Machine-learning estimates, not calculations

[ML-predicted r2SCAN] ZrO2, Pt interstitial in the +2 charge state, tetragonal: migration barrier = 2.23 eV
[estimated HSE06] AlAs in F-43m, migration of interstitial He, zinc-blende, charge 0: migration barrier = 0.87 eV
[ML-HSE06] LaAlO3 in R-3c, H_i^+1, rhombohedral: activation energy for migration = 0.48 eV
[estimated r2SCAN] Si3N4, interstitial Bi carrying total charge +3, β-phase: hopping barrier for long-range diffusion = 0.41 eV
[estimated HSE06] ZnS, interstitial Sn atom, q = +2, zinc-blende: kinetic barrier to long-range diffusion = 1.03 eV
[ML-estimated HSE06] SiC in P63mc, Ti_i in charge state +1, 4H: rate-limiting migration barrier = 3.08 eV
[ML-r2SCAN] GeO2 in P42/mnm, As interstitial, q = -1, rutile: migration barrier = 1.1 eV
[surrogate r2SCAN] Ge in Fd-3m, Ti atom at an interstitial site [0], diamond-cubic: rate-limiting migration barrier = 1.1 eV
[ML-predicted r2SCAN] Ga2O3 in C2/m, niobium migration by the vacancy mechanism, β-phase, on Ga's site, paired with a vacancy of Ga, charge -2: hopping barrier for long-range diffusion = 2.42 eV
[ML-estimated HSE06] GaP, Mn_i^+2, zinc-blende: long-range migration barrier = 0.92 eV
[ML-estimated HSE06] GaAs in F-43m, interstitially diffusing W, q = 0, zinc-blende: diffusion barrier = 1.48 eV
[surrogate HSE06] orthorhombic YF3, Ge in interstitial configuration [-2]: migration energy = 0.94 eV
[surrogate HSE06] ZnTe in F-43m, interstitial Mn diffusion, zinc-blende, charge +1: diffusion barrier = 0.47 eV
[ML-estimated r2SCAN] HfSiO4, Ta in interstitial configuration carrying total charge +3, zircon-type: migration barrier = 0.96 eV
[ML-r2SCAN] GaN, Zr(i) carrying total charge +2, wurtzite: migration barrier = 1.75 eV
[ML-predicted r2SCAN] fcc Ag, S_Ag bound to a nearest-neighbour Ag vacancy: migration barrier = 0.47 eV